Machine-learning estimates, not calculations

Fm-3m Rb2Se(110) on Pna21 BiInO3(100) | ML-r²SCAN+rVV10 | work of separation W_sep: 0.86 J/m²
chalcopyrite AgInTe2 (110) with a cubic TiW (110) [bcc (110)] overlayer | ML-r²SCAN+rVV10 (remark: this method failed a lab check: work of separation) | work of separation W_sep: 2.3 J/m²
cubic LaRh2 (111) with a monoclinic MoO2 (100) overlayer | ML-r²SCAN+rVV10 | work of separation W_sep: 2.11 J/m²
pyrochlore Bi2Ru2O7 (111) with a cubic MgAg (111) overlayer | ML-r²SCAN+rVV10 | work of separation W_sep: 2.44 J/m²
P42/mnm TaO2(110) on I4/m Zr5Te4(100) | ML-r²SCAN+rVV10 | work of separation W_sep: 0.58 J/m²
Rh (111) coating on Nb2C (01−12) | ML-r²SCAN+rVV10 (remark: this method has passed no lab check, and failed one on pairs that react) | work of separation W_sep: 4.47 J/m²
rhombohedral MgAl2Se4 (0001) with a cubic CsHgF3 (100) overlayer | ML-r²SCAN+rVV10 | work of separation W_sep: 0.38 J/m²
orthorhombic Ag2GeS3 (100) with a rock-salt LiI (100) overlayer | ML-r²SCAN+rVV10 | work of separation W_sep: 0.24 J/m²
orthorhombic RuSb2 (101) with an orthorhombic ZrPtGe (001) overlayer | ML-r²SCAN+rVV10 (remark: this method failed a lab check: work of separation) | work of separation W_sep: 2.24 J/m²
P63/mmc ScTe(10-10) on I4/m Ga2Te5(100) | ML-r²SCAN+rVV10 (remark: this method failed a lab check: work of separation) | work of separation W_sep: 0.29 J/m²
tetragonal ScVO4 (101) with a hexagonal WS2 (0001) overlayer | ML-r²SCAN+rVV10 | work of separation W_sep: 0.38 J/m²
cubic RuGe (100) with a fcc Pt (111) overlayer | ML-r²SCAN+rVV10 (remark: this method failed a lab check: work of separation) | work of separation W_sep: 3.51 J/m²
orthorhombic Sr3Sn2O7 (100) with an orthorhombic SrSnO3 (101) overlayer | ML-r²SCAN+rVV10 | work of separation W_sep: 2.87 J/m²
rhombohedral RbSmS2 (0001) with a trigonal Ta2C (0001) overlayer | ML-r²SCAN+rVV10 (remark: this method failed a lab check: work of separation) | work of separation W_sep: 0.4 J/m²
Fm-3m RaF2(111) on Fm-3m NaI(100) | ML-r²SCAN+rVV10 | work of separation W_sep: 0.53 J/m²
hexagonal PbI2 (0001) with a hexagonal V2AlC (0001) overlayer | ML-r²SCAN+rVV10 (remark: this method failed a lab check: work of separation) | work of separation W_sep: 1.25 J/m²